Within ML-r2SCAN with HSE06 band edges, Cu2Sb on ZnO(10-10) (remark: this method failed a lab check) is found to have an Ec − EF at the interface of 0.08 eV. Mg2Ge2Se4S (P-1) was studied in ML-r2SCAN+rVV10, where its me* equals 0.40 m0. the junction between Ge and Si1−xGex (x = 0.46875), pseudomorphic on Si0.78125Ge0.21875(001) was studied in ML-HSE06+SOC (remark: this method failed a lab check), where its CBO (Si0.53125Ge0.46875 − Ge) equals -0.22 eV. InAgSnGeSe6 (Pc) was studied in ML-HSE06, where its high-frequency dielectric constant equals 6.63.